Predictions of a model fitted to DFT for known or invented materials:

Within ML-r²SCAN+U, ZnAl2SnO6 [P1] is found to have a modulus of rigidity (G) of 99 GPa.
Ca<sub>3</sub>Ti<sub>16</sub>Ge<sub>2</sub>O<sub>36</sub> [P2<sub>1</sub>/m, No. 11] was studied in ML-r²SCAN+U, where its modulus of rigidity (G) equals 52 GPa.
SrSbO<sub>3</sub> [Pnma, No. 62] was studied in ML-DFT-PBEsol, where its modulus of rigidity (G) equals 57 GPa.
Within ML-MS2, CsTa3Se6 [Immm] is found to have a modulus of rigidity (G) of 20 GPa.
Within ML-DFT-r2SCAN, Co<sub>5</sub>Al<sub>2</sub>As [I4/mcm, No. 140] is found to have a modulus of rigidity (G) of 77 GPa.
TaTi<sub>9</sub>In<sub>2</sub>As<sub>8</sub>Pd<sub>8</sub> [Pm, No. 6] was studied in ML-DFT-r2SCAN, where its modulus of rigidity (G) equals 51 GPa.
Sc<sub>5</sub>HfTi<sub>2</sub>C<sub>8</sub> [P2/m, No. 10] was studied in ML-DFT-r2SCAN, where its modulus of rigidity (G) equals 125 GPa.
Sr<sub>5</sub>Au<sub>4</sub> [C2/m, No. 12] was studied in ML-DFT-r2SCAN, where its modulus of rigidity (G) equals 14 GPa.
Li<sub>2</sub>CdGeTe<sub>3</sub>Se [Cm, No. 8] was studied in ML-r²SCAN+rVV10, where its modulus of rigidity (G) equals 12 GPa.
Within ML-DFT-PBEsol, TbCuGeH<sub>2</sub> [Amm2, No. 38] is found to have a modulus of rigidity (G) of 65 GPa.
Within ML-DFT-r2SCAN, Pt<sub>7</sub>GaGe<sub>2</sub> [I4/mmm, No. 139] is found to have a modulus of rigidity (G) of 60 GPa.
Within ML-DFT-r2SCAN, Sr<sub>2</sub>RuAlN [P1, No. 1] is found to have a modulus of rigidity (G) of 31 GPa.